Formula, Space group, Functional, Work function [eV]
(10-1) Zr3Fe8As8Ir3 surface, P1, ML-DFT-r2SCAN, 4.32